Approximate values from a learned model for known or invented materials.

Formula; Symmetry; Case; Method; Remark; Result
(010) ThGeTe surface; #44; -; ML-DFT (r2SCAN); -; work function 4.40 eV
AlP/In0.0625Al0.75Ga0.1875As heterojunction (substrate: CdS0.8125Te0.1875(001)); -; -; ML-HSE06 + SOC; this method failed a lab check; electron barrier from the first layer into the second 0.47 eV
(001) Na2ZnSnO4 surface; #121; from the bulk band edges; ML-hybrid DFT (HSE06); -; ionization potential 5.06 eV
KTaO3/KTa0.25Nb0.75O3 heterojunction (substrate: LaScO3(001)); -; -; an ML model of a dielectric-dependent hybrid + SOC; this method failed a lab check; hole barrier from the first layer into the second -0.14 eV
(100) SeS2 surface; #5; -; ML-r2SCAN+rVV10; -; ionization potential 5.69 eV
Mg2Ti2Ru; #139; -; ML-DFT-PBEsol; -; formation energy -0.27 eV/atom
B3 MgTe; -; Te self-interstitial (Te_i), in the growth limit that most favours this defect; ML-r2SCAN with HSE06 band edges; further charges may be stable; formation energy with Fermi level in mid gap 1.73 eV
LiLa2SbS5; #62; -; ML-hybrid DFT (HSE06); -; predicted band gap 1.86 eV
(001) La2VSi3C2 surface; #55; -; ML-DFT (r2SCAN); -; surface energy 1.20 J/m2
C-doped W at 800 K; -; -; ML-DFT (r2SCAN); -; free energy of segregation to grain boundaries -2.80 eV
GaP/In0.0625Ga0.9375P heterojunction (substrate: In0.0625Al0.9375P(110)); -; -; ML-HSE06 + SOC; this method failed a lab check; hole barrier from the first layer into the second 0.01 eV
Fe2Ga6B; #69; -; ML-DFT (r2SCAN); -; plasma frequency 3.25 eV
(11-29) Y3ScS6 surface; #148; from the bulk band edges; ML-hybrid DFT (HSE06); -; ionization potential 6.45 eV
Fm-3m Au(111) on Fm-3m MnO(100); -; -; ML-r2SCAN+rVV10 with HSE06 band edges; this method failed a lab check; electron barrier 1.73 eV
YbV5NiGe5; #217; -; ML-DFT (r2SCAN); without LO-TO splitting; highest zone-center phonon 335 cm-1
1L-WSSe (S side down) contacted by Ti2CCl2; -; -; ML-r2SCAN+rVV10; -; unrelaxed work of separation 0.29 J/m²
X1-Y2SiO5; -; Y-site Zr (ZrY), in the growth limit that most favours this defect; ML-r2SCAN with HSE06 band edges; further charges may be stable; formation energy with Fermi level in mid gap -0.36 eV
Fe6ZnMnIr2; #225; -; ML-DFT-PBEsol; -; predicted band gap 0.00 eV
MgSi2Te4; #166; -; ML-r2SCAN+rVV10; -; predicted band gap 0.00 eV
Sr2MgHfS5; #11; -; ML-DFT (r2SCAN); -; formation energy -2.06 eV/atom
Zr3TiSn4O12; #1; -; ML-DFT (r2SCAN); -; electronic permittivity by r2SCAN 5.54
(110) PdDy(SO4)2·H2O surface; #14; from the bulk band edges; ML-hybrid DFT (HSE06); 4f levels left out; ionization potential 7.86 eV
Pt3Sn(111)/LiGaO2(010); -; -; ML-r2SCAN+rVV10 with HSE06 band edges; -; electron barrier 2.13 eV
PbUNbO6; #163; -; ML-r2SCAN+U and HSE06; -; electronic permittivity 4.73
Zr2Pd in contact with Si(100); -; -; ML-DFT (r2SCAN); -; interface energy -0.55 J/m²
ScIn4SnPdRh; #38; -; ML-DFT (r2SCAN); -; predicted band gap 0.00 eV
Mo3PtN; Pm-3m; Pt and N on each other's sites, charge: 0; ML-DFT (r2SCAN); -; energy to exchange two nearby atoms 2.96 eV
amorphous Ni48Si34Y18; -; -; ML-DFT (r2SCAN); a learned potential made the glass; formation energy -0.60 eV/atom
β-Al0.5In0.25Ga1.25O3/β-Al0.75In0.25GaO3 heterojunction (substrate: β-Ga2O3(010)); -; -; an ML model of a dielectric-dependent hybrid + SOC; this method failed a lab check; hole barrier from the first layer into the second 0.08 eV
Ti; #194; isolated Rh solute atom; ML-DFT (r2SCAN); -; heat of solution from its element -0.89 eV
CaAgCuCl4; #136; -; ML-r2SCAN+rVV10; -; bulk modulus 39.1 GPa
ScFeN2; #38; -; ML-DFT (r2SCAN); -; bulk modulus 169 GPa